Estimated by a model fitted to DFT

According to ML-DFT-HSE06, boron substituting for hafnium paired with boron substituting for hafnium in polar orthorhombic hafnium(IV) oxide in Pca2<sub>1</sub> has a pair binding energy (B<sub>Hf</sub><sup>×</sup> + B<sub>Hf</sub><sup>×</sup> -> (B<sub>Hf</sub>-B<sub>Hf</sub>)<sup>×</sup>, isolated defects minus complex) of 1.41 eV.